Output of a DFT surrogate for possibly hypothetical materials (not calculations).

tetragonal RuO2(110) contact to cubic LiZnP(110)
functional: ML-r2SCAN+rVV10 with HSE06 band edges
remark: this method failed a lab check
electron Schottky barrier: 1.43 eV

cubic ZrB12(110) contact to rhombohedral InSe(0001)
functional: ML-r2SCAN+rVV10 with HSE06 band edges
remark: this method failed a lab check
electron Schottky barrier: 0.18 eV

P6/mmm YSi2(10-10) on I-42m Cu2CdGeTe4(001)
functional: ML-r2SCAN+rVV10 with HSE06 band edges
remark: this method failed a lab check
electron Schottky barrier: 0.20 eV

cubic Pd(110) contact to rhombohedral Zr3N4(0001)
functional: ML-r2SCAN+rVV10 with HSE06 band edges
remark: this method failed a lab check
electron Schottky barrier: 0.73 eV

cubic SrPd2(110) contact to hexagonal SrIn2P2(0001), fit 2
functional: ML-r2SCAN+rVV10 with HSE06 band edges
remark: this method failed a lab check
electron Schottky barrier: 0.91 eV

tetragonal Nb5Se4(110) contact to hexagonal PbI2(0001) [4H polytype]
functional: ML-r2SCAN+rVV10 with HSE06 band edges
remark: this method failed a lab check
electron Schottky barrier: -0.45 eV

orthorhombic TaB(001) contact to cubic CsPbBr3(100)
functional: ML-r2SCAN+rVV10 with HSE06 band edges
remark: this method failed a lab check
electron Schottky barrier: 0.37 eV

cubic ZrRu(100) contact to monoclinic Y2SiO5(11-1)
functional: ML-r2SCAN+rVV10 with HSE06 band edges
remark: this method failed a lab check
electron Schottky barrier: 1.64 eV

cubic TiIr3(100) contact to tetragonal GdVO4(110)
functional: ML-r2SCAN+rVV10 with HSE06 band edges
remark: this method failed a lab check; 4f levels left out
electron Schottky barrier: 0.58 eV

P63/mcm Y5Si3(10-10) on Cmc21 Si2N2O(010)
functional: ML-r2SCAN+rVV10 with HSE06 band edges
remark: this method failed a lab check
electron Schottky barrier: 3.34 eV

hexagonal AuSn(0001) contact to cubic Ag2O(100)
functional: ML-r2SCAN+rVV10 with HSE06 band edges
remark: this method failed a lab check
electron Schottky barrier: 0.09 eV

P-3m1 Sb2Te(0001) on I4/mmm BaO2(001), fit 2
functional: ML-r2SCAN+rVV10 with HSE06 band edges
remark: this method failed a lab check
electron Schottky barrier: 2.40 eV

Pm-3m HoMg(100) on Immm K2PtS2(011)
functional: ML-r2SCAN+rVV10 with HSE06 band edges
remark: this method failed a lab check; 4f levels left out
electron Schottky barrier: 0.32 eV

cubic RuAl(100) contact to rhombohedral Ba3V2O8(0001)
functional: ML-r2SCAN+rVV10 with HSE06 band edges
remark: this method failed a lab check
electron Schottky barrier: 1.04 eV

orthorhombic ZrPtGe(100) contact to tetragonal MgTa2O6(101)
functional: ML-r2SCAN+rVV10 with HSE06 band edges
remark: this method failed a lab check
electron Schottky barrier: 0.37 eV

hexagonal V2GaC(10-10) contact to rhombohedral Sr2NBr(0001)
functional: ML-r2SCAN+rVV10 with HSE06 band edges
remark: this method failed a lab check
electron Schottky barrier: 0.99 eV